These calculated values have been blurred a little, so none is exact

{"formula": "α-Al2O3", "sg": "R-3c", "case": "defect pair of H at an interstitial site and an Y atom occupying an Al lattice site", "xc": "approximate DFT-HSE06", "binding energy of the complex (Y_Al× + H_i• → (Y_Al–H_i)•, > 0 is attractive) [eV]": -0.03}
{"formula": "monoclinic HfZrO4 (hafnium zirconium oxide)", "sg": "Pc", "case": "defect pair of a Sr atom occupying a Hf lattice site and a Mg atom occupying a Hf lattice site, alloy in an ordered configuration", "xc": "approximate DFT-HSE06", "remark": "the host may rearrange around Mg_Hf–Sr_Hf(-2)", "binding energy of the complex (Mg_Hf′′ + Sr_Hf× → (Mg_Hf–Sr_Hf)′′, > 0 is attractive) [eV]": 1.18}
{"formula": "monoclinic HfO2", "case": "defect pair of a native O interstitial and a Sn atom occupying a Hf lattice site", "xc": "approximate DFT-HSE06", "(-2/0) transition level above the valence band [eV]": 2.11}
{"formula": "AlN (aluminum nitride)", "case": "defect pair of a vacant N site and a Si atom occupying an Al lattice site", "xc": "approximate DFT-HSE06", "remark": "Si_Al–v_N(+4) may not be converged", "(+2/+4) transition level above the valence band [eV]": 0.94}
{"formula": "MgO (magnesium oxide)", "case": "defect pair of a N atom occupying an O lattice site and a F atom occupying an O lattice site", "xc": "approximate DFT-HSE06", "binding energy of the complex (neutral defects, > 0 is attractive) [eV]": 4.57}
{"formula": "β-Ga2O3", "sg": "C2/m", "case": "vacancy of Ga next to interstitial H", "xc": "approximate DFT-HSE06", "remark": "v_Ga–H_i can rearrange into a lower defect", "(-2/-1) double acceptor level above the valence band [eV]": 2.07}
{"formula": "4H-SiC", "case": "defect pair of a Ga atom occupying a Si lattice site and a B atom occupying a Si lattice site", "xc": "approximate DFT-HSE06", "binding energy of the complex (B_Si× + Ga_Si× → (B_Si–Ga_Si)×, > 0 is attractive) [eV]": 0.39}
{"formula": "alpha-quartz SiO2", "sg": "P3221", "case": "defect pair of a N atom occupying an O lattice site and a F atom occupying an O lattice site", "xc": "approximate DFT-HSE06", "remark": "F_O–N_O(+1) has rearranged away from the named sites; F_O–N_O(0) has rearranged away from the named sites", "(0/+1) donor level above the valence band [eV]": 0.4}
{"formula": "Si", "case": "defect pair of O at an interstitial site and an As substitutional", "xc": "approximate DFT-HSE06", "binding energy of the complex (Fermi level in the middle of the gap, > 0 is attractive) [eV]": 0.16}
{"formula": "monoclinic ZrO2", "case": "defect pair of a Nb atom occupying a Zr lattice site and a F atom occupying an O lattice site", "xc": "approximate DFT-HSE06", "binding energy of the complex (F_O• + Nb_Zr• → (F_O–Nb_Zr)••, > 0 is attractive) [eV]": -0.22}
{"formula": "GaN (gallium nitride)", "case": "defect pair of a Sc atom occupying a Ga lattice site and a C atom occupying a Ga lattice site", "xc": "approximate DFT-HSE06", "binding energy of the complex (neutral defects, > 0 is attractive) [eV]": 0.65}
{"formula": "hexagonal BN", "case": "defect pair of H at an interstitial site and a N antisite on the B site", "xc": "approximate DFT-HSE06", "remark": "the host may rearrange around N_B–H_i(-1)", "(-2/-1) double acceptor level above the valence band [eV]": 4.39}
{"formula": "β-Si3N4", "case": "defect pair of an O atom occupying a N lattice site and an O atom occupying a N lattice site", "xc": "approximate DFT-HSE06", "binding energy of the complex (Fermi level in the middle of the gap, > 0 is attractive) [eV]": -0.45}
{"formula": "cubic C", "sg": "Fd-3m", "case": "defect pair of a B substitutional and a B substitutional", "xc": "approximate DFT-HSE06", "binding energy of the complex (neutral defects, > 0 is attractive) [eV]": 1.61}
{"formula": "cubic Y2O3", "case": "defect pair of a F atom occupying an O lattice site and a F atom occupying an O lattice site", "xc": "approximate DFT-HSE06", "(-1/0) acceptor level above the valence band [eV]": 5.87}
{"formula": "GaAs (gallium arsenide)", "case": "defect pair of H at an interstitial site and a Ga antisite on the As site", "xc": "approximate DFT-HSE06", "(0/+1) donor level above the valence band [eV]": 0.15}
{"formula": "zinc blende BAs", "case": "diffusion of interstitial Al, q=+3", "xc": "approximate DFT-HSE06", "three-dimensional migration energy [eV]": 2.31}
{"formula": "α-SnO", "sg": "P4/nmm", "case": "F on O's site next to Na on Sn's site", "xc": "approximate DFT-HSE06", "binding energy of the complex (Fermi level at the valence band maximum, > 0 is attractive) [eV]": 0.86}